{"compound": "VMnOs2", "space_group": "P4/mmm, No. 123", "method": "ML-DFT-r2SCAN", "P-wave velocity VP [km/s]": 5.6}
{"compound": "SrGeSb2", "space_group": "I-42d, No. 122", "method": "ML-r2SCAN+rVV10", "P-wave velocity VP [km/s]": 3.1}